Calculated results with some random noise added

approximate HSE06 hybrid DFT run on diamond-cubic Ge (Fd-3m), P on Ge's site next to Sb on Ge's site finished: pairing energy (p-type limit, EF = Ev, > 0 is attractive) = -0.22 eV
approximate HSE06 hybrid DFT run on HfZrO₄ (Pc, No. 7), hafnium-site yttrium neighboring hafnium-site yttrium, ordered alloy finished: pairing energy (Y_Hf⁰ + Y_Hf⁰ -> (Y_Hf-Y_Hf)⁰, > 0 is attractive) = 0.39 eV
approximate HSE06 hybrid DFT run on diamond cubic Si, substitutional bismuth impurity neighboring a fluorine interstitial finished: pairing energy (n-type limit, EF = Ec, > 0 is attractive) = 0.77 eV
approximate HSE06 hybrid DFT run on monoclinic ZrO₂ (P2₁/c, No. 14), zirconium-site lanthanum neighboring a vacant oxygen site finished: pairing energy (neutral defects, > 0 is attractive) = 4.25 eV